Estimates, from a fitted model

Columns: ML-estimated highest phonon frequency [cm⁻¹]; ML-estimated shear modulus [GPa]
SrYbS3, 350 28.0
Be3P2 (triberyllium diphosphide) (P4_2/nmc), 690 77
I2Te, 170 7.6
SnH2, 2100 8.8
Li2CF6 (Fm-3m), 1200 14.2
LiAuN2 (P-6m2), 1200 28.1
CsAlH4 (caesium aluminium hydride), 1800 5.6
Sr2AlSbO6, 830 108
Cl6K2Sb2, 290 7.0
NaAgO2 (P4/mmm), 570 30.3
TiGeO4, 860 97
Li10Ce3ZnP8, 450 40.2
Cu2SiO4, 950 54
RbI0.4Br0.6 (Fm-3m), 95 5.8
CrSnTe3, 250 16.6
Cd3As0.69P1.31, 300 23.0
H3NBr, 2800 8.1
DyMgO3, 650 86
CoPO3, 1100 47.2
Y3GaN, 410 69
TeI2O8, 880 21.6
Rb0.01Na0.99TiSi2O6, 1000 62
Ho2InAgO5, 650 49.9
Nb3B3O7F10, 1300 19.6